Sc5Sn2Ta3Os10 (C2/m, monoclinic), (201) slab
functional: ML-DFT (r2SCAN)
work function: 3.98 eV

YScMn2In2 (P-1), neutral Mn vacancy, Mn-rich
functional: ML-DFT (r2SCAN)
formation energy: 0.90 eV